Surrogate-model predictions

P212121 BeO2H2(001) on P42/mnm MgTa2O6(100)
functional: ML-predicted r2SCAN+rVV10
work of separation: 1.19 J/m²